Machine-learning estimates, not calculations

According to ML-predicted r²SCAN+rVV10, Fm-3m Mg2Sn(111) on P42/mnm FeF2(101) has a separation work of 0.98 J m-2. According to ML-predicted r²SCAN+rVV10, face-centered cubic Al (100)/B2 TbZn (100) has a separation work of 2.51 J m-2. At the ML-predicted r²SCAN+rVV10 level, tetragonal TaAs (101)/ζ-Fe2N-type W₂C (101) shows a separation work of 4.18 J m-2. At the ML-predicted r²SCAN+rVV10 level, orthorhombic ZrGe₂ (010)/B1 HoAs (100) shows a separation work of 1.58 J m-2. At the ML-predicted r²SCAN+rVV10 level, R-3m MoB2(01-12) on P21/m Pt6Si5(001) shows a separation work of 3.46 J m-2. According to ML-predicted r²SCAN+rVV10, I41/amd Sn(110) on P21/m MoTe2(001) has a separation work of 0.46 J m-2. According to ML-predicted r²SCAN+rVV10, cubic GeTe (100)/cubic TlBr (100) has a separation work of 0.23 J m-2. At the ML-predicted r²SCAN+rVV10 level, rhombohedral Ge₄As₂Te₇ (0001)/trigonal CaZn₂As₂ (0001) shows a separation work of 0.54 J m-2.